At the ML-r2SCAN and r2SCAN+rVV10 level, K4Ta6AlHCl22 (Pna21) shows a high-frequency dielectric constant ε∞ of 3.74.
At the ML-r2SCAN meta-GGA level, amorphous gallium-silicon-antimony-tellurium (15 at.% Ga, 38 at.% Si, 18 at.% Sb and 29 at.% Te) (remark: a learned potential made the glass) shows a static dielectric constant of 19.1.
At the ML model of a dielectric-dependent hybrid with spin–orbit coupling level, the β-Al₀.₅In₀.₂₅Ga₁.₂₅O₃/β-Al₀.₅In₀.₅GaO₃ interface on a (2̄01) β-Al₁.₅In₀.₂₅Ga₀.₂₅O₃ substrate (remark: this method failed a lab check) shows an Ev(β-Al₀.₅In₀.₂₅Ga₁.₂₅O₃) - Ev(β-Al₀.₅In₀.₅GaO₃) of -0.28 eV.
According to ML-DFT (PBEsol), the (10-2) surface of AlCr3TcB7 (P-1) has a surface energy σ of 2.53 J/m^2.
According to ML-r2SCAN+rVV10, P-31m PbSb2O6(10-12) on P-6m2 InSe(0001), fit 2 (remark: this method failed a lab check) has a work of separation W_sep of 0.27 J/m^2.
According to ML-r2SCAN meta-GGA, orthorhombic Nd₂MgO₃ (neodymium magnesium oxide) (Immm, No. 71) has a Drude plasma energy ħΩ_p of 2.93 eV.
At the ML-r2SCAN meta-GGA level, TbAgPd2Se5 (R-3m) shows a compression modulus of 67 GPa.
At the ML-r2SCAN+rVV10 with HSE06 band edges level, monolayer InSe on RuO2(110) (remark: this method failed a lab check) shows an electron barrier height of 1.15 eV.